Estimates from a network trained on simulations for known or invented materials (not first-principles results)

formula, symmetry, functional, rate of change of the band gap with pressure [meV/GPa]
F19Si5V6, "Cm, #8", ML-r2SCAN+U+rVV10, 20
C7H4OF2, P21, ML-r2SCAN+rVV10, -104